Q: What does ML-r2SCAN+rVV10 with HSE06 band edges give for a Ge-on-Pd antisite (Ge<sub>Pd</sub>) in monoclinic GePdSe<sub>3</sub> (No. 12) (under the most favorable growth conditions for the defect) (remark: further charges may be stable)?
A: The midgap formation energy is 0.67 eV.

Q: What does ML-r2SCAN with HSE06 band edges give for Pt3Zn on Si(001) (remark: this method failed a lab check)?
A: The φ<sub>Bn</sub> is 0.67 eV.